Estimated by a model fitted to DFT

When Pmmn RuB2(001) on C2/c CaGa4O7(100) is calculated with ML-estimated r2SCAN+rVV10 (remark: this method failed a lab check: work of separation), the work of separation is 2.57 J/m^2.

We ran ML-estimated r2SCAN+rVV10 on α-Ge3N4(10-10) covered by tetragonal NbP(101) (remark: this method failed a lab check: work of separation) and found that its work of separation is 2.09 J/m^2.

When tetragonal BaHI(001) covered by half-Heusler NdPdBi(110) is calculated with ML-estimated r2SCAN+rVV10, the work of separation is 0.5 J/m^2.

We ran ML-estimated r2SCAN+rVV10 on Co2Si-type Ni2Ge(001) covered by tetragonal Hf2Ge(211) and found that its work of separation is 3.84 J/m^2.

We ran ML-estimated r2SCAN+rVV10 on tetragonal NbAs(001) covered by hexagonal Co(10-10) and found that its work of separation is 4.3 J/m^2.

We ran ML-estimated r2SCAN+rVV10 on hexagonal LaZn5(11-21) covered by tetragonal Sn(100) and found that its work of separation is 1.75 J/m^2.

When hexagonal close-packed Os(10-11) covered by tetragonal Ni3P(110) is calculated with ML-estimated r2SCAN+rVV10, the work of separation is 4.13 J/m^2.

When sillenite-type Bi12SiO20(110) covered by β-Co(100) is calculated with ML-estimated r2SCAN+rVV10 (remark: this method failed a lab check: work of separation), the work of separation is 1.5 J/m^2.

When FeB-type ZrGe(001) covered by TaN(10-11) [P-6m2] is calculated with ML-estimated r2SCAN+rVV10, the work of separation is 3.49 J/m^2.

We ran ML-estimated r2SCAN+rVV10 on cubic Cu3TaS4(110) covered by cubic TmMg(110) (remark: this method failed a lab check: work of separation) and found that its work of separation is 2.05 J/m^2.

When tetragonal GeO2(101) covered by tetragonal Ta3B2(111) is calculated with ML-estimated r2SCAN+rVV10 (remark: this method failed a lab check: work of separation), the work of separation is 4.26 J/m^2.

We ran ML-estimated r2SCAN+rVV10 on cubic CsPbBr3(100) covered by Cu3Au-type VIr3(100) (remark: this method failed a lab check: work of separation) and found that its work of separation is 1.44 J/m^2.